Rough figures, taken from calculations and perturbed at random.

For the energy barrier for three-dimensional migration for Cu diffusing interstitially in 3C-carborundum (+1 charge state), the approximate DFT-r2SCAN value is about 1.8 eV.
Applied to Zn diffusing interstitially in zinc-blende gallium monoarsenide (neutral), approximate DFT-HSE06 gives the energy barrier for three-dimensional migration as 1.6 eV.
At the approximate DFT-r2SCAN level, the migration energy barrier E$_{m}$ parallel to the (0 0 1) plane for Ru diffusing interstitially in bulk 2H-moly disulfide (neutral) (remark: At the highest saddle the closed shell isn't the lowest electronic state; If the spin changes on the way, to 2 unpaired electrons, the barrier in r2SCAN could be as low as 0.87 eV; If the spin changes on the way, to 2 unpaired electrons, the barrier in HSE06 could be as low as 0.78 eV) is 1.30 eV.
Based on approximate DFT-r2SCAN, the migration energy barrier E$_{m}$ parallel to the (0 0 1) plane for K diffusing interstitially in bulk 2H-moly disulfide (+1 charge state) (remark: r2SCAN's barrier changed by -0.35 eV from the smaller supercell to the larger, so it may not be converged in the cell's size) is estimated at about 1.33 eV.
Approximate DFT-r2SCAN predicts the E$_{mig}$ along [0 0 1] for Ru diffusing interstitially in corundum aluminum(III) oxide (+2 charge state) (remark: At the highest saddle the closed shell isn't the lowest electronic state) to be about 5.0 eV.
The approximate DFT-r2SCAN result for the migration energy barrier E$_{m}$ parallel to the (0 0 1) plane of Pt diffusing interstitially in hexagonal lanthanum sesquioxide (neutral) is about 0.95 eV.
At the approximate DFT-r2SCAN level, the E$_{mig}$ along [0 1 0] for Ag diffusing interstitially in orthorhombic yttrium(III) fluoride (+1 charge state) is about 0.57 eV.
Approximate DFT-HSE06 | Ag diffusing interstitially in β-trisilicon tetranitride (+1 charge state) | E$_{mig}$ along [0 0 1] | about 0.2 eV
We consider N migration by the vacancy mechanism in Y2O3 (Ia-3, bixbyite, on O's site, paired with a vacancy of O, charge -1) (remark: At the highest saddle the closed shell isn't the lowest electronic state), for which the approximate DFT-HSE06 energy barrier for three-dimensional migration is 3.06 eV.
The predicted migration energy barrier E$_{m}$ parallel to the (0 0 1) plane for Ni migration by the interstitial mechanism in La2O3 (P-3m1, hexagonal, charge +2, unpaired electrons: 2) (remark: The lowest form's or the saddle's largest moves, in the smaller cell and then in HSE06, add up to over 0.8 Å, so HSE06's value is less sure), using approximate DFT-HSE06, is 0.7 eV.
For reference, the approximate DFT-r2SCAN energy barrier for three-dimensional migration for Zr diffusing interstitially in zinc-blende gallium monophosphide (neutral, unpaired electrons: 2) is about 1.62 eV.
Going by approximate DFT-HSE06, the energy barrier for three-dimensional migration for vanadium diffusing interstitially in zinc-blende boron monoarsenide (+1 charge state, unpaired electrons: 2) should be 2.5 eV.
We consider Hf diffusing interstitially in diamond-cubic germanium (+2 charge state, unpaired electrons: 2), for which the approximate DFT-r2SCAN energy barrier for three-dimensional migration is about 1.14 eV.
For Sb diffusing interstitially in β-trisilicon tetranitride (-1 charge state), the E$_{mig}$ along [0 0 1] at the approximate DFT-r2SCAN level of theory is about 0.11 eV.
The E$_{mig}$ along [0 1 0] obtained with approximate DFT-HSE06 for vacancy-assisted diffusion of substitutional S on O sites in θ-aluminum(III) oxide (+2 charge state) is about 2.11 eV.
For a system consisting of vacancy-assisted diffusion of substitutional Cl on O sites in bixbyite scandium sesquioxide (+3 charge state), the approximate DFT-HSE06 energy barrier for three-dimensional migration is about 2.10 eV.
